Surrogate-model predictions

polar orthorhombic hafnium dioxide (No. 29), migration of the As$_{\mathrm{O}}$–Vac$_{\mathrm{O}}$ pair, triply positive; ML-estimated r2SCAN meta-GGA; migration barrier 1.89 eV
WSe2 (P63/mmc), As migration by the interstitial mechanism, bulk 2H, charge +1; estimated r2SCAN meta-GGA; migration barrier 0.87 eV
θ-aluminium oxide (No. 12), carbon diffusing interstitially, net charge +4; surrogate r2SCAN meta-GGA; migration barrier 1.68 eV
wurtzite beryllium monoxide (No. 186), platinum diffusing interstitially, net charge 0; ML-estimated r2SCAN meta-GGA; migration barrier 0.9 eV
zincblende gallium monophosphide (No. 216), platinum diffusing interstitially, net charge 0; ML-r2SCAN meta-GGA; migration barrier 0.65 eV
Ga2O3 (C2/m), I migration by the interstitial mechanism, β-phase, charge +3; ML-predicted HSE06 hybrid DFT; migration barrier 0.93 eV
orthorhombic disilicon dinitride oxide (No. 36), manganese diffusing interstitially, singly positive; surrogate r2SCAN meta-GGA; migration barrier 0.37 eV
CdTe (F-43m), Si migration by the interstitial mechanism, zinc-blende, charge 0; surrogate r2SCAN meta-GGA; migration barrier 0.55 eV
4H-carborundum (No. 186), migration of the Y$_{\mathrm{Si}}$–Vac$_{\mathrm{Si}}$ pair, triply positive; estimated r2SCAN meta-GGA; migration barrier 4.71 eV
wurtzite zinc monoxide (No. 186), indium diffusing interstitially, triply positive; estimated r2SCAN meta-GGA; migration barrier 1.07 eV
GaSb (F-43m), Bi migration by the interstitial mechanism, zinc-blende, charge +1; ML-estimated r2SCAN meta-GGA; migration barrier 1.06 eV
zincblende gallium monoarsenide (No. 216), zirconium diffusing interstitially, net charge 0; ML-r2SCAN meta-GGA; migration barrier 1.54 eV
BAs (F-43m), Ta migration by the vacancy mechanism, zinc-blende, on B's site, paired with a vacancy of B, charge 0; ML-predicted r2SCAN meta-GGA; migration barrier 3.75 eV
Si (Fd-3m), Sr migration by the interstitial mechanism, diamond-cubic, charge +2; ML-estimated r2SCAN meta-GGA; migration barrier 1.51 eV
bixbyite yttrium(III) oxide (No. 206), sodium diffusing interstitially, singly positive; ML-estimated HSE06 hybrid DFT; migration barrier 1.39 eV
tetragonal zirconium oxide (No. 137), migration of the B$_{\mathrm{Zr}}$–Vac$_{\mathrm{Zr}}$ pair, net charge -5; ML-estimated HSE06 hybrid DFT; migration barrier 2.4 eV
CaF2 (Fm-3m), Si migration by the interstitial mechanism, fluorite-type, charge +4; estimated HSE06 hybrid DFT; migration barrier 2.45 eV
β-trisilicon tetranitride (No. 176), bismuth diffusing interstitially, singly negative; ML-r2SCAN meta-GGA; migration barrier 0.28 eV
zincblende zinc(II) sulfide (No. 216), gallium diffusing interstitially, singly positive; ML-estimated r2SCAN meta-GGA; migration barrier 1.01 eV
α-quartz silicon(IV) oxide (No. 154), migration of the I$_{\mathrm{O}}$–Vac$_{\mathrm{O}}$ pair, singly positive; ML-estimated HSE06 hybrid DFT; migration barrier 4.97 eV
rutile titanium(IV) oxide (No. 136), fluorine diffusing interstitially, singly negative; ML-predicted r2SCAN meta-GGA; migration barrier 0.61 eV
diamond-cubic germanium (No. 227), migration of the Cl$_{\mathrm{Ge}}$–Vac$_{\mathrm{Ge}}$ pair, singly negative; ML-estimated HSE06 hybrid DFT; migration barrier 1.53 eV
hexagonal lanthanum(III) oxide (No. 164), palladium diffusing interstitially, net charge 0; surrogate r2SCAN meta-GGA; migration barrier 0.76 eV
rocksalt titanium(III) nitride (No. 225), migration of the S$_{\mathrm{Ti}}$–Vac$_{\mathrm{Ti}}$ pair; ML-r2SCAN meta-GGA; migration barrier 3.77 eV